Machine-learning estimates:

C19H15NO2S(02-1) surface [P-1, no. 2] was studied in ML-r²SCAN, where its valence band maximum below the vacuum level equals 5.31 eV.
AsS5Cl [P1, no. 1] was studied in ML-HSE, where its estimated E_g equals 2.90 eV.
Within ML-r²SCAN+U, NH4CoPO4·H2O [Pnma, no. 62] is found to have an electron band mass of 31 m_e.
Within ML-r²SCAN+rVV10, Pm-3m LaPd3(110)/P3_221 SiO2(10-10) (remark: this method failed a lab check) is found to have an ideal work of separation of 2.68 J m⁻².
The (11-22) surface of KAg3Au2 [P6/mmm] was studied in ML-r²SCAN, where its surface energy σ equals 0.72 J m⁻².
Within ML-HSE, YSiBO5(10-11) surface [P3_121, no. 152] (from the bulk band edges) is found to have a valence band maximum below the vacuum level of 8.48 eV.
melt-quenched amorphous Nb28S72 was studied in ML-r²SCAN+rVV10 (remark: a learned potential made the glass), where its mass density equals 3.42 g/cm^3.
NaCaN [P4/nmm] was studied in ML-HSE, where its estimated E_g equals 1.78 eV.
P6_3/mmc BN(0001) with a P-3m1 BaMg2P2(10-11) overlayer was studied in ML-r²SCAN+rVV10 with HSE06 band edges, where its VBO (BaMg2P2 − BN) equals 3.10 eV.
TiFe4Ga3(010) surface [P2/c, no. 13] was studied in ML-r²SCAN, where its surface energy σ equals 1.58 J m⁻².
The (01-15) surface of AgMnCl3 [R3] was studied in ML-r²SCAN, where its surface energy σ equals 0.24 J m⁻².
Within ML-r²SCAN, LaFe4Co4Pd2 [I4/mmm] is found to have a bulk elastic modulus of 137 GPa.